Properties predicted by machine learning (not first-principles results):

Calculations on MgDy2Mo in P4/mmm with ML-r²SCAN (remark: 4f levels left out) yield a predicted band gap of 0.00 eV.
Calculations on Pm-3m HoHg(110) on P-1 In4Sn3O12(001), fit 2 with ML-r2SCAN+rVV10 with HSE06 band edges (remark: this method failed a lab check; 4f levels left out) yield an electron barrier of -0.72 eV.
With ML-r2SCAN with HSE06 band edges, we obtain for the Ca2N/Si(111) interface, with interfacial Se (remark: this method failed a lab check) an electron barrier of 0.66 eV.
Calculations on a BCr3(0 0 1) slab in I4/mmm with ML-r²SCAN yield a work function of 4.48 eV.
With ML-r²SCAN, we obtain for the largely disordered Sr3Ag/Al2O3 interface, with 4.5 interfacial O atoms per nm² (remark: a learned potential made the glass) a unrelaxed work of separation of 2.58 J/m².
With ML-r2SCAN with HSE06 band edges, we obtain for a vacant oxygen site in ZnSnO2 in Pnnm (remark: further charges may be stable) a transition level above valence band (0/-1) of 2.52 eV.
Calculations on a Ga0.5Ge0.5O1.5N0.17/GaN gate stack with ML-r2SCAN with hybrid band edges (remark: a learned potential made the glass; this method failed a lab check) yield an electron barrier of 0.65 eV.
Calculations on Sc8V10O37 in C2/m with ML-HSE06 yield an electronic permittivity of 4.07.
With ML-HSE06, we obtain for iron incorporated on the sulfur sublattice in zinc sulfide (ZnS) in F-43m (remark: further charges may be stable) a transition level above valence band (+1/0) of 1.53 eV.
Calculations on amorphous Ga14Se46Te40 with ML-r2SCAN+rVV10 (remark: a learned potential made the glass) yield a formation energy of -0.13 eV/atom.
Calculations on a NaGd2O2(2 1 3) slab in I4/mmm with ML-r²SCAN yield an adsorption energy of S by r2SCAN of -3.22 eV.
With ML-r2SCAN+rVV10, we obtain for a W(110) contact to single-layer MoS2 a unrelaxed work of separation of 1.91 J/m².